crystal, space group, functional, refractive index n (λ → ∞)
Ni1 O12 Sr6 Tc2, "C2/m, monoclinic", ML-r2SCAN shifted to the HSE06 gap, 2.59